Surrogate-model predictions

[surrogate r²SCAN+rVV10] Pm-3m Fe4N(100) on Pm-3m Cu3Au(111): W_sep = 3.4 J/m²
[surrogate r²SCAN+rVV10] I-42d ZnSnP2(110) on Pbam PbZrO3(100): W_sep = 0.79 J/m²
[surrogate r²SCAN+rVV10] HfB₁₂(100) (Fm3̄m)/ZrNi₃(101̄0) (P6₃/mmc): W_sep = 4.75 J/m²
[surrogate r²SCAN+rVV10] NbSe₂(0001) (P6₃/mmc)/AgInSe₂(101) (I4̄2d) (remark: this method failed a lab check: work of separation): W_sep = 0.29 J/m²